Compound & Space group & Functional & Result \\
\hline
Cu3Y7O13Br & F-43c & ML-HSE06 & electronic permittivity 4.1 \\
LuLi3S3 & Pca21 & ML-HSE06 & electronic permittivity 4.4 \\
RbDySe2 & R-3m & ML-r2SCAN & electronic permittivity by r2SCAN 5.0 \\
AuSrI3 & Pnma & ML-r²SCAN and r²SCAN+rVV10 & electronic permittivity 4.4 \\
Pb6(InAs4O16)(AsO4) & R-3m & ML-r2SCAN & electronic permittivity by r2SCAN 4.3 \\
Tl3Ge2PbBr9 & P2/c & ML-HSE06 & electronic permittivity 5.1 \\
orthorhombic KGa$_2$(PO$_4$)$_2$(OH)·4H$_2$O & Pba2, no. 32 & ML-HSE06 & electronic permittivity 2.5 \\
orthorhombic CsAsOF$_3$ & Pbam, no. 55 & ML-HSE06 & electronic permittivity 2.2 \\
orthorhombic Ba$_3$BCBr$_2$N & Pnma, no. 62 & ML-r2SCAN & electronic permittivity 4.2 \\
monoclinic lanthanum gallium oxide (La$_3$Ga$_{13}$O$_{24}$) & C2, no. 5 & ML-r2SCAN & electronic permittivity 3.8 \\
monoclinic calcium lutetium beryllium telluride (Ca$_3$LuBeTe$_6$) & C2, no. 5 & ML-r²SCAN0 & electronic permittivity 7.1 \\
cubic potassium lanthanum manganese oxide (KLaMn$_2$O$_6$) & Fm$\bar{3}$m, no. 225 & ML-r²SCAN+U+rVV10 and PBEsol+U & electronic permittivity 11 \\
Ga2C2O7 & P21/c & ML-r2SCAN & electronic permittivity by r2SCAN 3.1 \\
monoclinic Ca$_3$Sn$_4$B$_6$O$_{20}$ & P2$_1$, no. 4 & ML-r2SCAN & electronic permittivity 3.2 \\
trigonal manganese indium aluminum fluoride (MnInAlF$_6$) & P312, no. 149 & ML-HSE06 & electronic permittivity 2.3 \\
monoclinic bismuth hafnium zirconium oxide (BiHf$_8$Zr$_7$O$_{32}$) & Cm, no. 8 & ML-r2SCAN & electronic permittivity 5.1 \\
NaBiTe2 & I41/amd & ML-r²SCAN and r²SCAN+rVV10 & electronic permittivity 24 \\
Ag2SiTe3 & P-1 & ML-r2SCAN & electronic permittivity 10 \\
Sr5W3O14 & P21/c & ML-r²SCAN+U and HSE06 & electronic permittivity 4.0 \\
orthorhombic SiSbAs & Pbam, no. 55 & ML-r2SCAN & electronic permittivity by r2SCAN 11 \\
rhombohedral NiAsO$_3$ & R$\bar{3}$, no. 148 & ML-HSE06 & electronic permittivity 4.1 \\
tetragonal mercury magnesium telluride (Hg$_3$MgTe$_4$) & I$\bar{4}$2m, no. 121 & ML-r2SCAN & electronic permittivity 11 \\
monoclinic magnesium tantalum molybdenum oxide (Mg$_2$TaMoO$_6$) & P2$_1$/m, no. 11 & ML-HSE06, on the structure from r²SCAN+U & electronic permittivity 4.6 \\
orthorhombic IrAsS$_3$ & Pnma, no. 62 & ML-HSE06+D3 & electronic permittivity 12 \\
Ba6Co5Cu2O16 & I4/mmm & ML-HSE06 & electronic permittivity 5.4 \\
Li4GaAl3O8 & R-3m & ML-r2SCAN & electronic permittivity by r2SCAN 3.0 \\
tetragonal sodium copper aluminum telluride (NaCuAl$_2$Te$_4$) & I$\bar{4}$2m, no. 121 & ML-r2SCAN & electronic permittivity by r2SCAN 7.0 \\
triclinic lithium cobalt manganese oxide (Li$_5$Co$_2$MnO$_8$) & P1, no. 1 & ML-HSE06 & electronic permittivity 5.1 \\
orthorhombic Ba$_2$SbN$_3$ & Cmc2$_1$, no. 36 & ML-r2SCAN & electronic permittivity 5.8 \\
PrHfF7 & P21 & ML-r²SCAN0 & electronic permittivity 2.0 \\
tetragonal Li$_8$Ni$_4$Hg$_3$ZnN$_8$ & P$\bar{4}$, no. 81 & ML-HSE06, on the structure from r²SCAN & electronic permittivity in HSE06 7.6 \\
Rb2ZrF6 & Ama2 & ML-HSE06 & electronic permittivity 2.1 \\